compound  space group  case  functional  ionization energy [eV]
YIn2N3  Cmc21  (100) surface  ML-r2SCAN+rVV10  4.7